Surrogate-model predictions for known or invented materials (not simulated directly)

formula & space group & functional & hole mass [m0] \\
\hline
Th3Sb4 & I-43d & ML-r2SCAN+rVV10 & 0.60 \\